A fitted model's guesses for known or invented materials (not calculations)

Calculations on the (221) surface of Ti7N8 in Cmmm with ML-r2SCAN+rVV10 yield a work function of 3.29 eV.